Estimated by a model fitted to DFT

{"compound": "gallium phosphide (GaP)", "system": "Si interstitial migration, q = +2", "method": "estimated r²SCAN", "migration barrier [eV]": 1.34}